| Crystal | Space group | System | Functional | Remark | Result |
|---|---|---|---|---|---|
| CoTl₂NaF₆ | Fm-3m, No. 225 | (1 0 0) surface | ML-r²SCAN | - | γ_surf 0.33 J m-2 |
| GaMoScC | P-3m1, No. 164 | - | ML-r²SCAN | - | estimated electronic band gap 0.00 eV |
| Ba₃AsN | P6₃/mmc, No. 194 | As-site Sn | ML-r²SCAN+rVV10 with HSE06 band edges | further charges may be stable | ε(-/0) − E_v 0.58 eV |
| CoMnO2 | Pna21 | - | ML-HSE06, on the structure from r²SCAN | - | ε_∞ (HSE06) 4.46 |
| NbHfCS | C2/c, No. 15 | - | ML-r²SCAN | - | electron-phonon resistivity at 300 K 29.8 μΩ cm |
| BiCd₂AgSe₄ | Pmn2₁, No. 31 | (1 0 0) surface | ML-r²SCAN+rVV10 | - | γ_surf 0.37 J m-2 |
| TiCe₂K₂O₆ | C2/m, No. 12 | - | ML-r²SCAN+U | - | formation energy -3.11 eV atom⁻¹ |
| Ba2HoAg5Se6 | C2/m | neutral Se vacancy, Se-rich | ML-r²SCAN+rVV10 | - | defect formation enthalpy ΔH_f 2.15 eV |
| TiGeN2 | Pna21 | - | ML-r²SCAN | without LO-TO splitting | ω_max(Γ) 756 1/cm |
| cubic MgAu(100) covered by cubic TmAu(110) | - | - | ML-r²SCAN+rVV10 | this method failed a lab check | interfacial work of separation 2.54 J m-2 |
| Pnnm Pd2B(110) on R-3m NaN3(01-12) | - | - | ML-r²SCAN+rVV10 | this method failed a lab check | interfacial work of separation 0.55 J m-2 |
| Ta₃LuO₉ | P2₁/m, No. 11 | interstitial H | an ML model of the study of a defect (r²SCAN, against HSE06's band edges, with one trapped carrier's self-interaction removed) | further charges may be stable | defect formation enthalpy at mid-gap E_F under the growth conditions most favourable to the defect -0.23 eV |
| SnPtGa₂Y | I4mm, No. 107 | - | ML-r²SCAN | - | estimated electronic band gap 0.00 eV |
| BiMgBaF | P4/nmm, No. 129 | Mg-site Ga | ML-HSE06 | further charges may be stable | ε(0/+) − E_v 1.07 eV |
| aluminum monosulfide (AlS) | P2/m, No. 10 | - | ML-QSGW | - | estimated electronic band gap 3.36 eV |
| TaFrF₆ | R-3, No. 148 | F-site O | ML-r²SCAN with HSE06 band edges | further charges may be stable | ε(0/+) − E_v 2.02 eV |